Estimates for ideal, clean interfaces

| crystal | method | remark | work of separation W$_{sep}$ [J/m2] |
|---|---|---|---|
| P213 RhSi(100) on Fm-3m Ca(110) | ML-predicted r²SCAN+rVV10 | - | 2.25 |
| LaZn$_5$(0001) (P6/mmm)/rubidium oxide (110) (Fm$\bar{3}$m) | ML-predicted r²SCAN+rVV10 | this method failed a lab check: work of separation | 1.21 |